crystal  symmetry  case  functional  defect formation energy [eV]
monoclinic Ta20Si13  C2/c  neutral tantalum monovacancy (VTa), Ta-rich  ML-r²SCAN  0.89
orthorhombic YTi4P6  Cmcm  neutral phosphorus monovacancy (VP), P-rich  ML-r²SCAN  2.35
trigonal ditantalum silicide  P-3m1  neutral silicon monovacancy (VSi), Si-rich  ML-r²SCAN  3.45
tetragonal Sc9Ir4Ge2Si  P4/mmm  neutral scandium monovacancy (VSc), Sc-rich  ML-r²SCAN  0.98
InAl2TiO6  Pnnm  neutral O vacancy, O-rich  ML-r²SCAN  5.01
trigonal Zr6CN2  P-31m  neutral nitrogen monovacancy (VN), N-rich  ML-r²SCAN  4.24
hexagonal Ba2Ta6Sn3Sb2O15  P-6m2  neutral barium monovacancy (VBa), Ba-rich  ML-r²SCAN  5.18
tetragonal bismuth copper oxytelluride  P4/nmm  neutral bismuth monovacancy (VBi), Bi-rich  ML-r²SCAN  0.37
Cu7Al  Fm-3m  neutral Al vacancy, Al-rich  ML-r²SCAN  1.95
Sr2BeAs2  Ibam  neutral As vacancy, As-rich  ML-r2SCAN+rVV10  3.94
hexagonal V12Al3C8  P6_3/mcm  neutral aluminum monovacancy (v_Al), Al-rich  ML-r²SCAN  2.64
rhombohedral GaMo3O6  R3  neutral oxygen monovacancy (VO), O-rich  ML-r²SCAN  4.86
Nd2Mo2Ir3  P21/c  neutral Ir vacancy, Ir-rich  ML-r²SCAN  2.59
rhombohedral ferric sulphate  -  neutral sulfur monovacancy (VS), S-rich  ML-r²SCAN  8.83
monoclinic La2Ni4In3  C2/m  neutral lanthanum monovacancy (VLa), La-rich  ML-r²SCAN  3.29
CdCr2Te2  P-4m2  neutral Cr vacancy, Cr-rich  ML-r2SCAN+rVV10  -0.05
tetragonal tribarium silicate  P4/ncc  neutral silicon monovacancy (VSi), Si-rich  ML-r²SCAN  12.96
orthorhombic dititanium nitride  Pnma  neutral nitrogen monovacancy (VN), N-rich  ML-r²SCAN  4.60
orthorhombic Ag2SnPdSeS3  Cmc2_1  neutral selenium monovacancy (VSe), Se-rich  ML-r2SCAN+rVV10  1.61
trigonal NaPd3InSn  P3m1  neutral palladium monovacancy (VPd), Pd-rich  ML-r²SCAN  0.88
Heusler YPd2In  -  neutral palladium monovacancy (VPd), Pd-rich  ML-r²SCAN  1.03
triclinic Cu2(AsO4)(OH)  P-1  neutral oxygen monovacancy (VO), O-rich  ML-r²SCAN  1.82
monoclinic SrLa2Si3O10  P2_1/m  neutral silicon monovacancy (VSi), Si-rich  ML-r²SCAN  12.19
rhombohedral Cu2CoBi6O12  R-3  neutral oxygen monovacancy (VO), O-rich  ML-r2SCAN+U  2.12
monoclinic La8PtAg2  C2/m  neutral lanthanum monovacancy (VLa), La-rich  ML-r²SCAN  1.29
monoclinic La2CuS4  P2_1/c  neutral lanthanum monovacancy (VLa), La-rich  ML-r²SCAN  8.16
ScCr2ZnAl2  P4mm  neutral Al vacancy, Al-rich  ML-r²SCAN  1.95
monoclinic AgCrHfS4  P2/m  neutral sulfur monovacancy (VS), S-rich  ML-r²SCAN  2.58
orthorhombic magnesium metagermanate  Pbca  neutral oxygen monovacancy (VO), O-rich  ML-r²SCAN  3.79
Ti6V6Zn2MoW6  P4/nmm  neutral W vacancy, W-rich  ML-r²SCAN  2.73
AgCuZnSiS4  I-4  neutral S vacancy, S-rich  ML-r²SCAN  2.74
orthorhombic Y2PtAs  Amm2  neutral yttrium monovacancy (VY), Y-rich  ML-r²SCAN  3.53